Surrogate-model predictions

BN (space group F-43m), vacancy-assisted Li on B sites (with V_B) carrying total charge -5, zinc-blende by estimated r2SCAN -> kinetic barrier to long-range diffusion 3.11 eV
AlAs (space group F-43m), interstitial Ge [0], zinc-blende by estimated r2SCAN -> activation energy for migration 0.85 eV